{"compound": "amorphous W86Mo14 oxide", "method": "ML-r²SCAN with HSE06's shift", "remark": "a learned potential made the glass; this method failed a lab check", "predicted E_g (Tauc) [eV]": 3.87}
{"compound": "amorphous Mg42Hf32Mo26 oxynitride with 7% N", "method": "ML-r²SCAN with HSE06's shift", "remark": "a learned potential made the glass; this method failed a lab check", "predicted E_g (Tauc) [eV]": 3.83}